# Machine-learning estimates for possibly hypothetical materials (not simulated directly)

Task: estimate the ML-r2SCAN and r2SCAN+rVV10 result for Cs2Ba3Ni2Te2S10 (C2/m).
Answer: ε(0) 12.9